{"formula": "Ni5PtAl6", "sg": "Cmmm", "case": "(110) surface", "xc": "ML-RPBE", "E_ads(O) from RPBE [eV]": -0.59}
{"formula": "Ni2Ga2Si", "sg": "P-3m1", "case": "(0001) surface", "xc": "ML-DFT (r2SCAN)", "H2O adsorption energy (r2SCAN) [eV]": -0.52}
{"formula": "CeCu2GeAs4O16", "sg": "I41/amd", "case": "(100) surface", "xc": "an ML model of the study of adsorption in HSE06+D4 (starting from r2SCAN's structures)", "energy of adsorption of hydrogen from D4-corrected HSE06 [eV]": -1.72}
{"formula": "N1 Zn1 Zr2", "sg": "P63/mmc", "case": "(10-10) face", "xc": "an ML model of the study of adsorption in HSE06+D4 (starting from r2SCAN's structures)", "energy of adsorption of nitrogen from D4-corrected HSE06 [eV]": -2.07}
{"formula": "Au1 Ta2 W1", "sg": "P4/nmm", "case": "(201) face", "xc": "ML-RPBE", "E_ads(O) from RPBE [eV]": -2.13}
{"formula": "Co1 Rh2 Ti1", "sg": "Amm2", "case": "(100) face", "xc": "an ML model of the study of adsorption in HSE06+D4 (starting from r2SCAN's structures)", "ΔE_ads(CO) at the HSE06-D4 level [eV]": -2.36}
{"formula": "ErPtSn", "sg": "P-62m", "case": "(11-21) surface", "xc": "ML-BEEF-vdW, on RPBE's structures", "ΔE_CO* (BEEF-vdW) [eV]": -1.03}
{"formula": "Au2 Ba1 Ga2", "sg": "P4/nmm", "case": "(211) face", "xc": "ML-RPBE", "E_ads(N) from RPBE [eV]": 0.54}